{"compound": "orthorhombic SrIrPt", "space_group": "Imma", "method": "ML-r2SCAN meta-GGA", "Drude plasma frequency [eV]": 4.06}
{"compound": "Eu14CIr", "space_group": "P4/mmm", "method": "ML-r2SCAN meta-GGA", "Drude plasma frequency [eV]": 1.25}
{"compound": "tetragonal LaMg2CSb", "space_group": "P4/mmm", "method": "ML-r2SCAN meta-GGA", "Drude plasma frequency [eV]": 1.79}
{"compound": "orthorhombic Ca4SeTe2", "space_group": "Cmcm", "method": "ML-r2SCAN+rVV10", "Drude plasma frequency [eV]": 0.98}
{"compound": "monoclinic TiSi", "space_group": "Pm", "method": "an ML model of the bands' velocities (r2SCAN, with PBEsol's spin-orbit correction)", "intraband plasma energy at the r2SCAN level [eV]": 2.17}
{"compound": "tetragonal CsV2OSe2", "space_group": "P4/mmm", "method": "ML-r2SCAN meta-GGA", "Drude plasma frequency [eV]": 1.54}
{"compound": "Y5Mg4Au", "space_group": "P4/mmm", "method": "ML-r2SCAN meta-GGA", "Drude plasma frequency [eV]": 3.13}
{"compound": "orthorhombic TiTa6W5", "space_group": "Amm2", "method": "ML-r2SCAN meta-GGA", "Drude plasma frequency [eV]": 6.01}
{"compound": "Ti3Co4Sb3", "space_group": "P-421m", "method": "ML-r2SCAN meta-GGA", "Drude plasma frequency [eV]": 1.47}
{"compound": "rhombohedral Cs4Zn7Ga7Te2", "space_group": "R-3m", "method": "ML-r2SCAN+rVV10", "Drude plasma frequency [eV]": 2.24}
{"compound": "ZrAgAl", "space_group": "P63/mmc", "method": "ML-r2SCAN meta-GGA", "Drude plasma frequency [eV]": 4.49}
{"compound": "orthorhombic BaRhSi2", "space_group": "Cmcm", "method": "ML-r2SCAN meta-GGA", "Drude plasma frequency [eV]": 4.14}
{"compound": "hexagonal BaSc2Mn3Cu9Ni6As9", "space_group": "P-6", "method": "ML-r2SCAN meta-GGA", "Drude plasma frequency [eV]": 1.83}
{"compound": "cubic MgInGaSn", "space_group": "F-43m", "method": "ML-r2SCAN meta-GGA", "Drude plasma frequency [eV]": 8.67}
{"compound": "hexagonal CrMnRh6", "space_group": "P-6m2", "method": "ML-r2SCAN meta-GGA", "Drude plasma frequency [eV]": 4.05}
{"compound": "orthorhombic Zr2Nb4AlRh6", "space_group": "Cmmm", "method": "ML-r2SCAN meta-GGA", "Drude plasma frequency [eV]": 4.16}